Rough figures, taken from calculations and perturbed at random.

The short answer is that the approximate HSE06 + SOC valence-band edge of AlAs<sub>0.9375</sub>P<sub>0.0625</sub> above that of Al<sub>0.5</sub>Ga<sub>0.5</sub>As for the junction between AlP<sub>0.0625</sub>As<sub>0.9375</sub> and Ga<sub>0.5</sub>Al<sub>0.5</sub>As on a (001) GaAs substrate is -0.33 eV.
Approximate LDA (Quantum ESPRESSO, on a learned potential's structure, grain ang: 13, mesh ang: 40) puts the segregation energy normalized by the number of defects for a Σ3(111) GB in Ir with Si segregated to one large-volume and one small-volume substitutional site per 2-fold supercell at -1.04 eV.
For the valence-band edge of BiBrTe above that of MoTe<sub>2</sub> of a MoTe<sub>2</sub>/BiBrTe van der Waals heterostructure (remark: this method failed a lab check: barrier for holes), approximate r2SCAN+rVV10 with HSE06 band edges yields -1.09 eV.
The value we adopt for the approximate HSE E<sub>mig</sub> for 3D diffusion of Ta<sub>i</sub> diffusion in zinc-blende ZnTe (F-43m, No. 216, 2+ charge state, unpaired electrons: 3) (remark: The search reached its limit of time before it had tried every likely hop, so a lower path is likelier than usual; If the spin changes on the way, to 1 unpaired electrons, the barrier in r2SCAN could be as low as 1.74 eV) is 2.35 eV.
Within approximate r²SCAN, the energy change on moving the impurity from the interior of GaAs to the interior of AlAs for the Zn-for-Al or Zn-for-Ga substitution at the heterointerface of AlAs on (001)-oriented GaAs (1.56×10¹⁴ per cm²) comes to about 0.26 eV.
The value we adopt for the approximate HSE charge-state transition level (+/0) referenced to the VBM of the B<sub>Al</sub>-Ga<sub>Al</sub> complex in wurtzite aluminum nitride (P6<sub>3</sub>mc, No. 186) is 0.6 eV.
Note on a Pbca ZnAs(010)/P4<sub>2</sub>/mnm NiF<sub>2</sub>(100) heterostructure: valence-band edge of ZnAs above that of NiF<sub>2</sub> with approximate r2SCAN+rVV10 with HSE06 band edges is 3.11 eV.
For a R-3c Ga<sub>2</sub>O<sub>3</sub>(01-12)/Fdd2 PtF<sub>4</sub>(100) heterostructure, the conduction-band edge of Ga<sub>2</sub>O<sub>3</sub> above that of PtF<sub>4</sub> at the approximate r2SCAN+rVV10 with HSE06 band edges level of theory is about 0.90 eV.
The entry for WTeSe on Mo0.5W0.5Se2 records the approximate r2SCAN+rVV10 with HSE06 band edges conduction-band edge of WTeSe above that of Mo<sub>0.5</sub>W<sub>0.5</sub>Se<sub>2</sub> as about -0.41 eV.
Checked the approximate r²SCAN charge-state transition level (+/0) referenced to the VBM for Sn on Si's site next to interstitial Ni in diamond cubic Si (Fd-3m) (remark: Sn_Si–Ni_i(0) is lower with its parts further apart) and got about 0.4 eV.
The valence-band edge of WTeSe above that of MoSTe for a MoSTe/WTeSe van der Waals heterostructure (remark: this method failed a lab check: barrier for holes), according to approximate r2SCAN+rVV10 with HSE06 band edges, is about -0.7 eV.
Our approximate r²SCAN estimate of the E<sub>rel</sub> (lowest found at r = 5.36 Å, q = -4, zero at the nearest pair) for the Sr<sub>La</sub>-Vac<sub>La</sub> complex in rhombohedral perovskite lanthanum aluminate is about -0.17 eV.
The approximate r²SCAN functional places the E(solute at interface) − E(solute in bulk GaN) for the Sn-for-Ga or Sn-for-In substitution at the heterointerface of In<sub>0.25</sub>Ga<sub>0.75</sub>N on (0001)-oriented GaN (0.95×10¹⁴ per cm²) at about -0.34 eV.
